Surrogate-model predictions

β-Ga<sub>2</sub>O<sub>3</sub> (C2/m, No. 12), P<sub>O</sub>-V<sub>Ga</sub> associate by surrogate DFT-HSE06 (remark: shallow levels aren't counted) → transition level ε(5+/4+) measured from the VBM 1.16 eV
ferroelectric orthorhombic HfO<sub>2</sub>, Ba<sub>Hf</sub>-Na<sub>i</sub> associate by ML-predicted DFT-HSE06 (remark: shallow levels aren't counted) → transition level ε(1+/1-) measured from the VBM 1.35 eV
β-N<sub>4</sub>Si<sub>3</sub>, Hf<sub>Si</sub>-Mn<sub>i</sub> associate by estimated DFT-HSE06 (remark: shallow levels aren't counted) → transition level ε(2+/1+) measured from the VBM 1.58 eV
alpha-Al2O3 (R-3c), Nb on Al's site next to a vacancy of O by ML-DFT-HSE06 (remark: shallow levels aren't counted) → transition level ε(2+/1+) measured from the VBM 3.57 eV
zinc blende GeSi (F-43m, No. 216), Sn<sub>Ge</sub>-V<sub>Ge</sub> associate, modeled as an ordered alloy by ML-predicted DFT-HSE06 (remark: shallow levels aren't counted) → acceptor ionization energy (0/1-) 0.54 eV
wurtzite GaN (P6<sub>3</sub>mc, No. 186), Cd<sub>Ga</sub>-Hf<sub>Ga</sub> associate by ML-predicted DFT-HSE06 (remark: shallow levels aren't counted) → transition level ε(1+/0) measured from the VBM 0.07 eV
alpha-quartz SiO2 (P3221), Y on Si's site next to a vacancy of Si by surrogate DFT-HSE06 (remark: shallow levels aren't counted) → transition level ε(2-/3-) measured from the VBM 6.2 eV
rhombohedral AlLaO<sub>3</sub> (R-3c, No. 167), K<sub>Al</sub>-Si<sub>La</sub> associate by estimated DFT-HSE06 (remark: shallow levels aren't counted) → transition level ε(1+/0) measured from the VBM 1.46 eV
c-BN, Sn<sub>B</sub>-C<sub>i</sub> associate by ML-estimated DFT-HSE06 (remark: shallow levels aren't counted) → transition level ε(3+/2+) measured from the VBM 0.14 eV
bixbyite In<sub>2</sub>O<sub>3</sub> (Ia-3, No. 206), Sb<sub>In</sub>-V<sub>O</sub> associate by ML-predicted DFT-HSE06 (remark: shallow levels aren't counted) → transition level ε(4+/3+) measured from the VBM 1.74 eV
HfO<sub>4</sub>Zr (Pc, No. 7), Ca<sub>Hf</sub>-La<sub>Zr</sub> associate, modeled as an ordered alloy by ML-DFT-HSE06 (remark: shallow levels aren't counted) → transition level ε(1-/3-) measured from the VBM 1.45 eV
4H-CSi (P6<sub>3</sub>mc, No. 186), H<sub>i</sub>-Ni<sub>i</sub> associate by surrogate DFT-HSE06 (remark: shallow levels aren't counted) → transition level ε(2+/1+) measured from the VBM 0.03 eV